Estimated by a model fitted to DFT

At the ML-predicted HSE06 level, substitutional Cl on the N sublattice next to a Mg_Ga substitution in wurtzite GaN shows a complex binding energy for total charge +1 of 1.37 eV.

At the estimated HSE06 level, Al in place of one Hf atom paired with an extra, interstitial O atom in HfO2 [Pca21] shows a stabilization energy of the pair in Al_Hf(-1) + O_i(0) → Al_Hf–O_i(-1) of 0.65 eV.

At the ML-predicted HSE06 level, a nearest-neighbor pair of yttrium in place of one zirconium atom and oxygen substituting for zirconium in Hf0.5Zr0.5O2 in hafnia's polar orthorhombic form, with Hf and Zr in alternate (001) planes shows a binding energy (positive if they attract) (Fermi level at the conduction band's bottom) of -0.14 eV.

At the surrogate HSE06 level, the 1NN complex of substitutional Y on the In site with Ca at a site normally held by In in bixbyite In2O3 [Ia-3] shows a binding energy (positive if they attract) (Fermi level at mid-gap) of 0.01 eV.